Approximate values from a learned model for known or invented materials:

[ML-r2SCAN+rVV10] Ag2CuGeS4 (I-42m): enthalpy of formation = -0.27 eV per atom
[ML-r2SCAN+rVV10] cubic KMgF3(100) deposited on cubic SiGe(110) (remark: this method failed a lab check): work of interfacial separation = 0.29 J m⁻²
[ML-HSE06] a-Si12S88 (remark: a learned potential made the glass): predicted Eg excluding tail states = 3.42 eV
[ML-r2SCAN] TlLiMgCdSe4 (P3m1): enthalpy of formation = -0.90 eV per atom